Estimates, from a fitted model

For each compound: ML-estimated elastic constant C12 [GPa]; ML-estimated volume per atom [Å³ per atom]; ML-estimated energy of formation [eV/atom]; ML-estimated θ_D [kelvin]
TlCdBi$_{3}$Cl$_{12}$: 17.0 28 -1.10 152
SnW$_{2}$O$_{8}$: 63 17.0 -2.11 311
Al$_{0.8}$Ni$_{0.1896}$Co$_{6.1304}$W$_{0.88}$ [Pm$\bar{3}$m]: 175 11.5 -0.11 464
Cd3Ge: 44.1 21 0.03 167
Au2CoAl3: 105 15.0 -0.44 306
LiNiF$_{3}$ [Pm$\bar{3}$m]: 57 10.1 -2.61 525
F$_{2}$: 3.57 15.2 -0.22 157
Pb$_{3}$MgP$_{2}$O$_{9}$: 48.1 13.6 -2.19 319
Sr3ZnNb2O9: 103 12.9 -3.04 401
As6.3Mo3Te0.7: 85 17.7 -0.31 374
Sb$_{5}$Te$_{2}$Mo$_{3}$: 71 23 -0.19 285
LiNbBr6: 6.0 28 -1.19 148
TmNiGa$_{3}$Ge: 61 17.1 -0.56 309
Be2Ge: 43.7 12.4 -0.09 707
Ti$_{1.21}$Mn$_{1.79}$: 39.5 13.6 -0.28 442
Cs0.01K0.99: 3.05 76 -0.01 85.6
YGd5: 25.0 33 -0.09 181
Sn$_{0.9}$In$_{0.1}$: 41.5 27 -0.05 162
NaGaSe$_{2}$: 26.6 24 -1.02 207
TiNbO: 127 13.0 -1.83 497
MnC₂O₄: 54 11.1 -1.57 444
RuAs2O7: 52 12.3 -1.31 398
Zr0.96Hf0.04C0.94 [Fm-3m]: 99 13.3 -1.07 693